# Properties predicted by machine learning for materials that may not exist (not simulated directly)

With ML-HSE06+SOC, we obtain for the junction between Ga0.8125In0.1875P and GaAs on GaAs(001) a predicted bandgap of the second layer of 1.30 eV.

Calculations on Ca5SnO4(GaO3)2 (space group P2/m) with ML-HSE06 yield a predicted direct band gap of 4.26 eV.

Calculations on K3SbTe4 (space group Pnma) with ML-r2SCAN+rVV10 yield a magnetic moment of 0.000 μ_B/atom.

With ML-r²SCAN, we obtain for SrGa(BO3)2 (space group R-3) a constant-volume specific heat (Cv, 298 K) of 0.619 J/g·K.

Calculations on Nb8Ga3 (space group P-1) with ML-r²SCAN yield a worst-axis resistivity scaling figure of merit ρ0 × λ of 20.4 ×10⁻¹⁶ Ω m².

Calculations on Sc6GeP2Se3 (space group C2/m) with ML-r²SCAN yield a CIE 1976 lightness of 65.3.

Calculations on MnNi6Ga (space group P4/mmm) with ML-r²SCAN yield a mean acoustic wave velocity of 3.63 km s⁻¹.

With ML-r²SCAN, we obtain for NaAl2Ru2Rh2W2 (space group Pmmm) an absorptive part ε2 of the complex permittivity for 633 nm light of 25.5.